Estimated by a model fitted to DFT

Bi2O2Te(103) [I4/mmm] covered by Be(0001) [P6_3/mmc] | surrogate r2SCAN+rVV10 (remark: this method failed a lab check: work of separation) | ideal work of separation (W_sep) 1.6 J m-2
LiCoO2(10-14) [R-3m] covered by Cu3TaSe4(100) [P-43m] | surrogate r2SCAN+rVV10 | ideal work of separation (W_sep) 0.83 J m-2
Im-3m Mo(110) on R-3c TeO3(0001) | surrogate r2SCAN+rVV10 (remark: this method failed a lab check: work of separation) | ideal work of separation (W_sep) 5.9 J m-2
P63/mmc MoTe2(0001) on R-3m CsICl2(11-20) | surrogate r2SCAN+rVV10 | ideal work of separation (W_sep) 0.2 J m-2
Al(111) [Fm-3m] covered by Ni3Si(111) [Pm-3m] | surrogate r2SCAN+rVV10 | ideal work of separation (W_sep) 3.47 J m-2
YGe(111) [Cmcm] covered by Nb3B2(111) [P4/mbm] | surrogate r2SCAN+rVV10 | ideal work of separation (W_sep) 2.97 J m-2
Sn(100) [I4_1/amd] covered by ScPt3(111) [Pm-3m] | surrogate r2SCAN+rVV10 | ideal work of separation (W_sep) 2.54 J m-2
LaOBr(001) [P4/nmm] covered by Mo2GaC(0001) [P6_3/mmc] | surrogate r2SCAN+rVV10 (remark: this method failed a lab check: work of separation) | ideal work of separation (W_sep) 0.75 J m-2
HfTe3(001) [P2_1/m] covered by TaSe3(001) [P2_1/m] | surrogate r2SCAN+rVV10 | ideal work of separation (W_sep) 0.3 J m-2
TiRe(100) [Pm-3m] covered by SrPd2(110) [Fd-3m] | surrogate r2SCAN+rVV10 | ideal work of separation (W_sep) 3.61 J m-2
RuO2(101) [P4_2/mnm] covered by Ac(111) [Fm-3m] | surrogate r2SCAN+rVV10 | ideal work of separation (W_sep) 4.09 J m-2
BaAgP(10-10) [P6_3/mmc] covered by CuSe2(101) [Pnnm] | surrogate r2SCAN+rVV10 (remark: this method failed a lab check: work of separation) | ideal work of separation (W_sep) 0.93 J m-2
P63/mmc Mg(10-10) on Cmcm CsCuO(100) | surrogate r2SCAN+rVV10 (remark: this method failed a lab check: work of separation) | ideal work of separation (W_sep) 0.71 J m-2
YNiBi(110) [F-43m] covered by PdCu3(111) [Pm-3m] | surrogate r2SCAN+rVV10 (remark: this method failed a lab check: work of separation) | ideal work of separation (W_sep) 2.4 J m-2
ZnTe(110) [F-43m] covered by Pr2O2Te(103) [I4/mmm] | surrogate r2SCAN+rVV10 | ideal work of separation (W_sep) 0.52 J m-2
CoGa3(100) [P4_2/mnm] covered by DyH2(111) [Fm-3m] | surrogate r2SCAN+rVV10 | ideal work of separation (W_sep) 1.83 J m-2
P-62m Pd2Ge(10-10) on Pm-3m Sr3BiN(110) | surrogate r2SCAN+rVV10 (remark: this method failed a lab check: work of separation) | ideal work of separation (W_sep) 1.46 J m-2
I4/mcm Ir3Si(110) on P63/mmc Os(0001) | surrogate r2SCAN+rVV10 | ideal work of separation (W_sep) 5.68 J m-2
LuMg(100) [Pm-3m] covered by YSi2(10-11) [P6/mmm] | surrogate r2SCAN+rVV10 | ideal work of separation (W_sep) 2.55 J m-2
P-3m1 SnSe2(0001) on Cmcm DyCl3(021) | surrogate r2SCAN+rVV10 | ideal work of separation (W_sep) 0.12 J m-2
Ni(110) [Fm-3m] covered by WC(11-20) [P-6m2] | surrogate r2SCAN+rVV10 | ideal work of separation (W_sep) 4.08 J m-2
Nd(0001) [P6_3/mmc] covered by NbRu(111) [P4/mmm] | surrogate r2SCAN+rVV10 | ideal work of separation (W_sep) 3.63 J m-2
Cu2S(100) [P4_32_12] covered by Y2BiO2(001) [I4/mmm] | surrogate r2SCAN+rVV10 (remark: this method failed a lab check: work of separation) | ideal work of separation (W_sep) 2.73 J m-2
Bi(0001) on NaF(001) (rock salt structure) | surrogate r2SCAN+rVV10 (remark: this method failed a lab check: a work of adhesion's change between two substrates) | separation work 0.18 J m-2
LiBr(100) [Fm-3m] covered by Ra(110) [Im-3m] | surrogate r2SCAN+rVV10 (remark: this method failed a lab check: work of separation) | ideal work of separation (W_sep) 0.34 J m-2
KMgF3(110) [Pm-3m] covered by V3Sb(110) [Pm-3n] | surrogate r2SCAN+rVV10 (remark: this method failed a lab check: work of separation) | ideal work of separation (W_sep) 0.98 J m-2
I4/mmm VNi3(101) on R-3m TlErS2(0001) | surrogate r2SCAN+rVV10 (remark: this method failed a lab check: work of separation) | ideal work of separation (W_sep) 1.44 J m-2
MgB4(100) [Pnma] covered by Sb2Te2Se(0001) [R-3m] | surrogate r2SCAN+rVV10 | ideal work of separation (W_sep) 0.47 J m-2
FeAl6(001) [Cmcm] covered by YbIn(100) [Pm-3m] | surrogate r2SCAN+rVV10 | ideal work of separation (W_sep) 2.31 J m-2
NbB2(10-11) [P6/mmm] covered by YbHg(110) [Pm-3m] | surrogate r2SCAN+rVV10 | ideal work of separation (W_sep) 2.3 J m-2
I4/mmm MoSi2(001) on Pm-3m TmAu(110) | surrogate r2SCAN+rVV10 | ideal work of separation (W_sep) 3.02 J m-2
I41/a CaWO4(001) on Fm-3m LiBr(100) | surrogate r2SCAN+rVV10 | ideal work of separation (W_sep) 0.77 J m-2